# Output of a DFT surrogate for known or invented materials

Within ML-r2SCAN+rVV10, Br2 H1 La1 (space group P2<sub>1</sub>/m) is found to have an electron density of states mass of 7.3 m_e.